Formula & Functional & Remark & Electron Schottky barrier [eV] \\
\hline
PdPb$_{2}$/N-terminated diamond(001) & ML-r2SCAN with HSE06 band edges & this method failed a lab check & 3.28 \\